Estimated by a model fitted to DFT

Crystal; Space group; System; Theory; Remark; Result
monoclinic hafnia; -; Fe_Hf-W_Hf; ML-estimated hybrid DFT (HSE06); shallow levels aren't counted; ε(0/+) − E_v 2.77 eV
monoclinic zirconium dioxide; -; Mg_Zr-Zn_Zr; surrogate hybrid DFT (HSE06); -; binding energy E_b (energy released on pairing) for neutral defects 1.12 eV
zircon-type hafnium orthosilicate; -; Mg_Si-Sn_Si; estimated hybrid DFT (HSE06); -; binding energy E_b (energy released on pairing) for Fermi level at the valence band maximum 0.01 eV
h-boron nitride; P63/mmc, No. 194; Ge_B-V_B; ML-estimated hybrid DFT (HSE06); -; binding energy E_b (energy released on pairing) for neutral defects 4.28 eV
silicon; -; Pd_Si-Zn_Si; ML-estimated hybrid DFT (HSE06); -; binding energy E_b (energy released on pairing) for Fermi level at the valence band maximum 1.55 eV
gallium(III) nitride; -; In_Ga-Y_Ga; surrogate hybrid DFT (HSE06); -; binding energy E_b (energy released on pairing) for neutral defects -0.05 eV
4H-silicon carbide; P63mc, No. 186; Cl_C-S_C; estimated hybrid DFT (HSE06); shallow levels aren't counted; ε(+/3+) − E_v 1.87 eV
A-lanthana; -; Mg_La-C_i; estimated hybrid DFT (HSE06); -; binding energy E_b (energy released on pairing) for Mg_La′ + C_i^•• → (Mg_La-C_i)^• 1.53 eV